Learned estimates of DFT results for known or invented materials.

ML-HSE06 run on Ni2Te3O8 [C2/c] finished: ε_∞ = 4.16
ML-r²SCAN and PBEsol+U run on CsInHfS4 [Cm] finished: ε_∞ = 5.52
ML-HSE06, on the structure from r²SCAN+U run on Ra4HfCu3H12O15 [P3m1] finished: ε_∞ = 3.16
ML-r²SCAN and r²SCAN+rVV10 run on KRbH8C8N6O4 [P-42m] finished: ε_∞ = 2.42
ML-HSE06 run on ordered Cs1.5K0.5AuBi [Pna21] finished: ε_∞ = 7.27
ML-r2SCAN run on Mg2InSbN4 [I-42m] finished: ε_∞ = 5.73
ML-HSE06 run on Rb9CaIn4As11 [Pmma] finished: ε_∞ = 6.44
ML-r²SCAN0 run on RbH2PO2 (rubidium hypophosphite) [I4122] finished: ε_∞ = 2.18